Surrogate-model predictions

TiGa₃(101) covered by BaPd(010); surrogate r²SCAN+rVV10; ideal work of separation 1.61 J m⁻²
I4/mmm TiGa3(112) on Cmc21 Zn2PN3(100); surrogate r²SCAN+rVV10 (remark: this method failed a lab check: work of separation); ideal work of separation 1.78 J m⁻²